Machine-learning estimates, not calculations

Compound, Space group, Case, Method, Result
monoclinic ZrO2, P21/c, Nb on Zr's site next to Ni on Zr's site, ML-estimated HSE06, pair binding energy for a Fermi level at the conduction band's bottom -0.33 eV
4H-SiC, -, nearest-neighbour configuration of one Si atom in place of a host C atom and an empty C lattice site, surrogate HSE06, binding energy for Si_C(0) + v_C(+2) → Si_C–v_C(+2) 0.81 eV
silicon, -, Ag at a site normally held by Si as a nearest neighbour of In at a site normally held by Si, ML-HSE06, energy released by the reaction Ag_Si(+1) + In_Si(0) → Ag_Si–In_Si(+1) 1.41 eV
α-Al2O3, -, first-neighbour pair formed by the Ge_Al substitutional defect and Ta on the Al sublattice, estimated HSE06, binding energy of the +2 complex -0.3 eV
monoclinic HfO2, P21/c, complex of an I atom occupying an O site and interstitial Co, ML-estimated HSE06, complex binding energy for total charge +1 0.38 eV
wurtzite GaN, P63mc, complex of interstitial Cr and Cd occupying one Ga site at nearest-neighbour separation, ML-estimated HSE06, neutral-state association energy 3.24 eV